# Properties predicted by machine learning for possibly hypothetical materials

ML-r²SCAN run on W3Sr5O14 (Aea2) finished: high-frequency dielectric constant ε_∞ = 4.06
ML-HSE06 run on Ti4Ca3BaO12 (Pm) finished: high-frequency dielectric constant ε_∞ = 4.97
ML-HSE06 run on Zn2P2S7 (C2) finished: high-frequency dielectric constant ε_∞ = 5.10
ML-r²SCAN and r²SCAN+rVV10 run on CoLaN3 (P-1) finished: high-frequency dielectric constant ε_∞ = 11.2
ML-HSE06 run on ZnIn3SnP5 (C222) finished: high-frequency dielectric constant ε_∞ = 9.5
ML-r²SCANh run on Hf2PdO6 (Pca2_1) finished: high-frequency dielectric constant ε_∞ = 5.89
ML-HSE06 run on Rb3BN2 (C2/c) finished: high-frequency dielectric constant ε_∞ = 3.11
ML-HSE06 run on Sn3V2O8 (P2_1/c) finished: high-frequency dielectric constant ε_∞ = 4.61